Estimated by a model fitted to DFT

ML-estimated r²SCAN+rVV10 run on Fm-3m Co2FeSi(111) on F-43m BAs(111)B (remark: this method failed a lab check: work of separation) finished: interfacial work of separation = 3.08 J/m2
ML-estimated r²SCAN+rVV10 run on AlSb(111)B on a BaMg₂Bi₂(0001) substrate finished: interfacial work of separation = 1.02 J/m2
ML-estimated r²SCAN+rVV10 run on Pmc21 ScAlN2(100) [wurtzite (11-20)] on Pnma TlAgTe(101) finished: interfacial work of separation = 0.85 J/m2
ML-estimated r²SCAN+rVV10 run on P63/mcm Hf5Al3N(10-10) on P213 RuSi(110) (remark: this method failed a lab check: work of separation) finished: interfacial work of separation = 4.04 J/m2
ML-estimated r²SCAN+rVV10 run on TiRu(110) on a RhSi(110) substrate finished: interfacial work of separation = 3.93 J/m2
ML-estimated r²SCAN+rVV10 run on NbAu₂(11-20) on a Li₂Se(111) substrate (remark: this method failed a lab check: work of separation) finished: interfacial work of separation = 0.95 J/m2
ML-estimated r²SCAN+rVV10 run on ZrSi₂(001) on a rhombohedral Ga₂O₃(01-12) substrate (remark: this method failed a lab check: work of separation) finished: interfacial work of separation = 2.01 J/m2
ML-estimated r²SCAN+rVV10 run on Cmcm ZrGe2(010) on P4/nmm ZrS(001) finished: interfacial work of separation = 1.51 J/m2
ML-estimated r²SCAN+rVV10 run on HfSe₂(0001) on an Ag₃AsS₄(010) substrate finished: interfacial work of separation = 0.28 J/m2
ML-estimated r²SCAN+rVV10 run on MgSiAs₂(100) on a RuP₂(010) substrate finished: interfacial work of separation = 1.7 J/m2
ML-estimated r²SCAN+rVV10 run on Ag(100) on a PmPo(100) substrate finished: interfacial work of separation = 1.44 J/m2
ML-estimated r²SCAN+rVV10 run on R-3c LaCuO3(01-12) on Pm-3m LaZn(100) finished: interfacial work of separation = 7.9 J/m2
ML-estimated r²SCAN+rVV10 run on I41/amd TbVO4(100) on R-3m Cs2O(0001) finished: interfacial work of separation = 0.45 J/m2
ML-estimated r²SCAN+rVV10 run on FeNi₃(111) on an YOF(0001) substrate (remark: this method failed a lab check: work of separation) finished: interfacial work of separation = 0.58 J/m2
ML-estimated r²SCAN+rVV10 run on In(110) on a Cu₂MgSiSe₄(010) substrate (remark: this method failed a lab check: work of separation) finished: interfacial work of separation = 0.44 J/m2
ML-estimated r²SCAN+rVV10 run on Ni₂Si(101) on a Nb₂GaC(0001) substrate finished: interfacial work of separation = 4.97 J/m2